Estimated by a model fitted to DFT

Calculations on cubic Sr3SnO(100) grown on rock-salt PaAs(100) with ML-predicted r²SCAN+rVV10 yield a work of separation (WoS) of 1.1 J/m2.
Calculations on cubic CsF(100) grown on hexagonal Si3N4(10-10) with ML-predicted r²SCAN+rVV10 yield a work of separation (WoS) of 1.4 J/m2.
With ML-predicted r²SCAN+rVV10, we obtain for fcc Al(111) grown on tetragonal NbP(001) a work of separation (WoS) of 3.8 J/m2.
With ML-predicted r²SCAN+rVV10, we obtain for cubic TaN(100) grown on orthorhombic FeAl3Si2(001) a work of separation (WoS) of 2.7 J/m2.
Calculations on Pm-3m ScAl3(100) on I-42m Cu2CdSnS4(001) with ML-predicted r²SCAN+rVV10 (remark: this method failed a lab check: work of separation) yield a work of separation (WoS) of 1.6 J/m2.
With ML-predicted r²SCAN+rVV10, we obtain for bcc Nb(100) grown on cubic InP(110) (remark: this method failed a lab check: work of separation) a work of separation (WoS) of 3.4 J/m2.
With ML-predicted r²SCAN+rVV10, we obtain for the Be(0001)/MgF2(110) interface (remark: this method failed a lab check: a work of adhesion's change between two substrates) an interfacial cleavage energy of 0.5 J/m2.
With ML-predicted r²SCAN+rVV10, we obtain for CsCl-type ThTe(100) grown on tetragonal V3B2(110) a work of separation (WoS) of 4.3 J/m2.